Estimated by a model fitted to DFT

According to ML-estimated r2SCAN+rVV10, a CaAg(010)/AlF3(10-14) junction (remark: this method failed a lab check: work of separation) has a W_sep of 0.9 J m⁻². At the ML-estimated r2SCAN+rVV10 level, a NbPd3(101)/Ti5Al2C3(0001) junction shows a W_sep of 4.3 J m⁻². At the ML-estimated r2SCAN+rVV10 level, a WSe2(0001)/In6WO12(0001) junction shows a W_sep of 0.4 J m⁻². According to ML-estimated r2SCAN+rVV10, Fm-3m InTe(111) on Pm-3m KTaO3(110) (remark: this method failed a lab check: work of separation) has a W_sep of 0.8 J m⁻². At the ML-estimated r2SCAN+rVV10 level, I41/amd Sn(110) on Pbam Ru5Si3(010) shows a W_sep of 2.9 J m⁻². According to ML-estimated r2SCAN+rVV10, Cr(110) in contact with antifluorite-type Na2O(110) (remark: this method failed a lab check: a work of adhesion's change between two substrates) has a W_sep of 1.5 J m⁻². According to ML-estimated r2SCAN+rVV10, Ca(001) on YOF(0001) (rhombohedral oxyfluoride structure) (remark: this method failed a lab check: a work of adhesion's change between two substrates) has a W_sep of 0.6 J m⁻². According to ML-estimated r2SCAN+rVV10, a Pd2Ge(11-21)/KAgO(101) junction (remark: this method failed a lab check: work of separation) has a W_sep of 1.3 J m⁻². At the ML-estimated r2SCAN+rVV10 level, a V6Si5(010)/MgTe(10-10) junction (remark: this method failed a lab check: work of separation) shows a W_sep of 1.3 J m⁻². At the ML-estimated r2SCAN+rVV10 level, an YAlO3(100)/AlInAs2(100) [zincblende (110)] junction shows a W_sep of 0.9 J m⁻². At the ML-estimated r2SCAN+rVV10 level, In(101) in contact with fluorite-type BaF2(110) (remark: this method failed a lab check: a work of adhesion's change between two substrates) shows a W_sep of 0.3 J m⁻². According to ML-estimated r2SCAN+rVV10, a RuO2(101)/FePd(101) junction has a W_sep of 3.4 J m⁻². At the ML-estimated r2SCAN+rVV10 level, a HfO2(010) (Pbca)/K2Se(110) junction shows a W_sep of 0.9 J m⁻². According to ML-estimated r2SCAN+rVV10, P21212 Pd7Se4(110) on Pmn21 WTe2(001) has a W_sep of 0.9 J m⁻². At the ML-estimated r2SCAN+rVV10 level, a MoP2(021)/SrMg2N2(0001) junction (remark: this method failed a lab check: work of separation) shows a W_sep of 1.1 J m⁻². According to ML-estimated r2SCAN+rVV10, a Ba3SnO(100)/K3OI(100) junction (remark: this method failed a lab check: work of separation) has a W_sep of 1.4 J m⁻². According to ML-estimated r2SCAN+rVV10, a Mg(0001)/FeSn(0001) junction has a W_sep of 2.2 J m⁻². At the ML-estimated r2SCAN+rVV10 level, a MgAu(110)/LiBr(100) junction (remark: this method failed a lab check: work of separation) shows a W_sep of 0.4 J m⁻². At the ML-estimated r2SCAN+rVV10 level, Fm-3m BaSe(100) on Pm-3m BaSnO3(100) shows a W_sep of 0.9 J m⁻². According to ML-estimated r2SCAN+rVV10, a Ni3S2(10-11)/Nb3B4(001) junction has a W_sep of 3.3 J m⁻². At the ML-estimated r2SCAN+rVV10 level, Li(110) in contact with Hf-terminated orthorhombic perovskite-type SrHfO3(101) (remark: this method failed a lab check: a work of adhesion's change between two substrates) shows a W_sep of 1.3 J m⁻². According to ML-estimated r2SCAN+rVV10, a rhombohedral Ga2O3(10-11)/GaF3(01-12) junction has a W_sep of 1.2 J m⁻². According to ML-estimated r2SCAN+rVV10, a monoclinic HfO2(111)/InNbO4(11-1) junction has a W_sep of 2.6 J m⁻². At the ML-estimated r2SCAN+rVV10 level, Pd(111) on CaSnO3(001) (orthorhombic perovskite structure) (remark: this method failed a lab check: a work of adhesion's change between two substrates) shows a W_sep of 1.6 J m⁻². According to ML-estimated r2SCAN+rVV10, P6/mmm YSi2(10-10) on Fddd SrN6(011) (remark: this method failed a lab check: work of separation) has a W_sep of 0.4 J m⁻². At the ML-estimated r2SCAN+rVV10 level, a CuInO2(01-12)/TiO2(110) (P42/mnm) junction shows a W_sep of 0.7 J m⁻². According to ML-estimated r2SCAN+rVV10, Pnma SrNbO3(010) on Pnma ZrGe(110) has a W_sep of 1.8 J m⁻². At the ML-estimated r2SCAN+rVV10 level, a CoAl(110)/V3Si(100) junction shows a W_sep of 4.2 J m⁻². According to ML-estimated r2SCAN+rVV10, CuAu(101) in contact with Y-terminated aluminium diboride-type YB2(11−21) (remark: this method has passed no lab check, and failed one on pairs that react) has a W_sep of 2.5 J m⁻². According to ML-estimated r2SCAN+rVV10, a Pd(110)/Pd2Ge(10-10) junction has a W_sep of 3.4 J m⁻². According to ML-estimated r2SCAN+rVV10, a CoAl2O4(100)/PbZrO3(001) junction has a W_sep of 2.2 J m⁻². According to ML-estimated r2SCAN+rVV10, Pm-3m Ti3AlC(100) on Pnnm NiSb2(101) has a W_sep of 2.2 J m⁻².